Q: What does ML-r2SCAN+rVV10 give for orthorhombic SrHfO3 (101) grown on cubic RbF (100)?
A: The interface dipole potential step ΔV is 2.39 eV.

Q: What does ML-r2SCAN+rVV10 give for BaFe2P2 (P63/mmc)?
A: The largest phonon band gap is 28 cm^-1.

Task: estimate the ML-r2SCAN+rVV10 and r2SCAN result for NpI3 (Cmcm).
Answer: h⁺ polaron eff. mass 2.46 m_0

Q: What does ML-r²SCAN give for Hf2V3S4O2 (Pm-3)?
A: The lattice vibrational free energy at 100 K is 46.8 meV atom⁻¹.